Estimates from a network trained on simulations for possibly hypothetical materials (not first-principles results).

ML-r²SCAN run on Ir2PtAs4 in C2/m finished: formation energy = -0.36 eV/atom
ML-r²SCAN run on Hf2TaGe2 in P4/mbm, #127 finished: formation energy = -0.70 eV/atom
ML-r²SCAN run on Y2Ti5Si2Ni6B in C222, #21 finished: formation energy = -0.62 eV/atom
ML-r²SCAN run on LaBeCuAl in P4/nmm, #129 finished: formation energy = -0.21 eV/atom
ML-r2SCAN+rVV10 run on Na2CePuSe4 in P-1, #2 finished: formation energy = -1.86 eV/atom
ML-r²SCAN run on TaCo2Cu in I4/mmm, #139 finished: formation energy = -0.03 eV/atom
ML-r2SCAN+rVV10 run on KHIBr in Pbcm finished: formation energy = -0.97 eV/atom
ML-r²SCAN run on Fe2CoRu9 in P4/mmm finished: formation energy = 0.15 eV/atom
ML-r²SCAN run on Ti4C2SbP in P-6m2, #187 finished: formation energy = -0.98 eV/atom
ML-r²SCAN run on Ag2Zn2Mo3Se12 in P1, #1 finished: formation energy = -0.46 eV/atom
ML-r2SCAN+U run on KMo2O2(PO4)(P2O7) in C2/c, #15 finished: formation energy = -2.35 eV/atom
ML-r²SCAN run on Mg2ThO2F4 in C2/m, #12 finished: formation energy = -3.79 eV/atom